Machine-learning estimates, not calculations

ML-estimated r²SCAN+rVV10 predicts that an Al(111) coating on Pd₂Si(11−21) (remark: this method has passed no lab check, and failed one on pairs that react) has a work of separation of 2.7 J/m². ML-estimated r²SCAN+rVV10 predicts that a RuAl(110) [Pm-3m]/GaF₃(01-12) [R-3c] junction (remark: this method failed a lab check: work of separation) has a work of separation of 0.72 J/m².